Output of a DFT surrogate for materials that may not exist (not first-principles results):

CaFeSn2O6 (calcium iron tin oxide) (space group R3) by ML-r²SCAN+U and HSE06 → static permittivity 11.8
Y3Cu3Ag3MoF22 (space group C2) by ML-r²SCAN+U and HSE06 → static permittivity 8.4
P2NHF4 (space group P2_1/c) by ML-r²SCAN → static permittivity 4.09
LiVO3 (lithium metavanadate) (space group R3c) by ML-r²SCAN → static permittivity 25.7
CoNbF6 (space group Pc) by ML-r²SCAN+U and HSE06 → static permittivity 6.02
PtSnS3 (platinum tin sulfide) (space group C2/m) by ML-r²SCAN and r²SCAN+rVV10 → static permittivity 10.0
Cu5FeO4 (copper iron oxide) (space group P-1) by ML-r²SCAN+U and HSE06 → static permittivity 10.7
CuP2O6 (space group C2/m) by ML-r²SCAN+U and HSE06 → static permittivity 6.02
Bi2Te2Se (space group R3m) by ML-r²SCAN and r²SCAN+rVV10 → static permittivity 72
Zn3In4Fe2O12 (zinc indium iron oxide) (space group Imma) by ML-r²SCAN → static permittivity 13.5
CdIn2SiAs4 (space group R-3) by ML-r²SCAN → static permittivity 15.1
Hf6SnO13 (hafnium tin oxide) (space group P-1) by ML-r²SCAN → static permittivity 27.1
CsGdCd2HgSe5 (space group P21/c) by ML-r²SCAN+rVV10 and HSE06 → static permittivity 12.7
Rb9Sr2Mg2Cl3O19 (space group P-1) by ML-r²SCAN → static permittivity 8.4
BaBi2PtO5 (barium bismuth platinum oxide) (space group C2/c) by ML-r²SCAN → static permittivity 24.1
PtVO3 (platinum vanadium oxide) (space group R-3) by ML-r²SCAN+rVV10 → static permittivity 23.2
MgCs2MoO6 (magnesium cesium molybdenum oxide) (space group P1) by ML-r²SCAN+U and HSE06 → static permittivity 7.9
Ba4GeAs4 (space group P4_2/nmc) by ML-r²SCAN → static permittivity 19.7
Rb2BeF4 (rubidium tetrafluoroberyllate) (space group Pnma) by ML-r²SCAN → static permittivity 6.14
K2CdO2 (potassium cadmium oxide) (space group Ibam) by ML-r²SCAN → static permittivity 9.8
SbAuSe4 (space group P2_1/m) by ML-r²SCAN → static permittivity 22.3
BiAlO3 (bismuth aluminum oxide) (space group P2_12_12_1) by ML-PBEsol+U → static permittivity 18.0
Al3BiTe2O4 (space group Cm) by ML-HSE06 → static permittivity 18.8
Lu3TaNb2O12 (space group C2/c) by ML-r²SCAN and r²SCAN+rVV10 → static permittivity 23.7
MgTiO3 (magnesium metatitanate) (space group R3c) by ML-r²SCAN → static permittivity 22.9
Ti2As3NO14 (space group P-1) by ML-r²SCAN+U, with HSE06's ε∞ → static permittivity 11.8
PbCrP2O7 (space group P2_1/c) by ML-PBEsol+U → static permittivity 13.1
Na3HfNbTi3O12 (space group P-1) by ML-HSE06 → static permittivity 36.6
Al2Ge2O5(OH)4 (space group R-3m) by ML-r²SCAN and r²SCAN+rVV10 → static permittivity 6.26
ordered Al0.5In0.5BiSe3 (space group Ama2) by ML-r²SCAN and r²SCAN+rVV10 → static permittivity 22.9
ordered ZnSe0.25S0.75 (space group Pmn2_1) by ML-HSEsol → static permittivity 8.4